At the ML-r2SCAN level, Ca2Ti8MoN8 (space group I2_12_12_1) shows a shear modulus of 121 GPa.

At the ML-PBEsol level, CuAuSn2 (space group P-3m1) shows a shear modulus of 31.1 GPa.

According to ML-r2SCAN, Al2Cd2Si3Se11 (space group C2/c) has a shear modulus of 14.9 GPa.

According to ML-r2SCAN, Ba7Sr4Ca7 (space group P-62m) has a shear modulus of 6.4 GPa.